BaRhPbCl$_4$F$_3$ in C2
functional: ML-r2SCAN+U
electron effective mass: 1.39 electron masses

HgCrSnO$_6$ in C2
functional: ML-r²SCAN
electron effective mass: 4.1 electron masses

K2AcYSeS3 in P-1
functional: ML-r2SCAN+rVV10
electron effective mass: 0.66 electron masses

BiTe2O4·4H2O in P3121
functional: ML-r2SCAN+rVV10
electron effective mass: 2.54 electron masses

MgCr2Se4 in P4/mmm
functional: ML-r²SCAN
electron effective mass: 0.55 electron masses

SrGa$_3$Bi$_9$O$_{19}$ in P6$_3$/mmc
functional: ML-r²SCAN
electron effective mass: 0.75 electron masses

C12H8CoN2O6 in C2/c
functional: ML-r2SCAN+rVV10
electron effective mass: 6.0 electron masses

C$_5$H$_6$FB$_3$O$_2$ in P4$_2$/nmc
functional: ML-r2SCAN+rVV10
electron effective mass: 2.51 electron masses

MnRe2Ge2Te6S in C2/m
functional: ML-r²SCAN
electron effective mass: 0.78 electron masses

AlSnO$_3$ in P-31m
functional: ML-r²SCAN
electron effective mass: 0.38 electron masses

TiGeO$_4$ in P-1
functional: ML-r²SCAN
electron effective mass: 3.8 electron masses

V(OH)F in P2$_1$2$_1$2$_1$
functional: ML-r2SCAN+U
electron effective mass: 2.9 electron masses